These calculated values have been blurred a little, so none is exact

- ZrSiO4 [I41/amd], phosphorus on the silicon site paired with phosphorus replacing a silicon atom: approximate HSE06 complex binding energy for total charge +2 -0.74 eV
- c-Si, 1NN complex of substitutional Te on the Si site with Cl at an interstitial site: approximate HSE06 binding energy (positive if they attract) (between neutral defects) 1.13 eV